# A fitted model's guesses for materials that may not exist (not simulated directly)

## non-crystalline TiZrWOx (Ti:Zr:W = 57:27:16)
ML-r2SCAN+rVV10 results
remark: a learned potential made the glass
formation energy: -3.18 eV/atom

## non-crystalline PbNbOx (Pb:Nb = 54:46)
ML-r2SCAN+rVV10 results
remark: a learned potential made the glass
formation energy: -2.26 eV/atom

## non-crystalline B–C (2 at.% B and 98 at.% C, mass density 3.284 g cm⁻³)
ML-r2SCAN+rVV10 results
remark: a learned potential made the glass
formation energy: 0.57 eV/atom

## non-crystalline HfLuOx (Hf:Lu = 62:38)
ML-r2SCAN+rVV10 results
remark: a learned potential made the glass
formation energy: -3.76 eV/atom

## non-crystalline Fe–Si–B–P (51 at.% Fe, 27 at.% Si, 6 at.% B and 16 at.% P)
ML-DFT (r2SCAN) results
remark: a learned potential made the glass
formation energy: -0.05 eV/atom

## non-crystalline AlNbOx (Al:Nb = 70:30)
ML-r2SCAN+rVV10 results
remark: a learned potential made the glass
formation energy: -3.09 eV/atom

## a-Zr–Al (66 at.% Zr and 34 at.% Al)
ML-DFT (r2SCAN) results
remark: a learned potential made the glass
formation energy: -0.21 eV/atom

## amorphous Ge60As13Te27
ML-r2SCAN+rVV10 results
remark: a learned potential made the glass
formation energy: 0.12 eV/atom

## non-crystalline ZrSrOx (Zr:Sr = 65:35)
ML-r2SCAN+rVV10 results
remark: a learned potential made the glass
formation energy: -3.55 eV/atom

## amorphous Mo71Si23N6
ML-DFT (r2SCAN) results
remark: a learned potential made the glass
formation energy: -0.03 eV/atom

## amorphous Zr51Hf49 oxynitride with 24% N
ML-r2SCAN+rVV10 results
remark: a learned potential made the glass
formation energy: -3.17 eV/atom

## non-crystalline LaTiYOx (La:Ti:Y = 64:18:18)
ML-r2SCAN+rVV10 results
remark: a learned potential made the glass
formation energy: -3.69 eV/atom